Values estimated by a neural network for known or invented materials (not calculations):

ML-r2SCAN+rVV10 run on FrF·2H2O (No. 26) finished: predicted E_gap = 5.39 eV